compound & space group & theory & optical dielectric constant \\
\hline
Ba4YTaO8 & Cmmm & ML-hybrid DFT (HSE06) & 3.85 \\
CsInSiF6 & Immm & ML-hybrid DFT (HSE06) & 2.30 \\